{"compound": "orthorhombic La4Te3", "space_group": "Cmmm", "method": "ML-r²SCAN+rVV10", "energy of formation [eV/atom]": -1.54}
{"compound": "interface of MgSTe (18.75% Te) with SiSn (12.5% Sn), pseudomorphic on GaAs(110)", "method": "ML-HSE06 with spin–orbit coupling", "remark": "this method failed a lab check", "electron barrier from the first layer into the second [eV]": -0.64}
{"compound": "a-Ti0.7Ga0.3O1.85/1L-MoS2 interface", "method": "ML-r²SCAN with hybrid band edges", "remark": "a learned potential made the glass; this method failed a lab check", "electron barrier [eV]": 0.73}
{"compound": "orthorhombic Ba2Ge", "space_group": "Pnma", "system": "substitutional gallium impurity at the germanium site (Ga_Ge), at the defect's most favorable μ limit", "method": "ML-r²SCAN with HSE06 band edges", "remark": "further charges may be stable", "formation energy with Fermi level in mid gap [eV]": 0.31}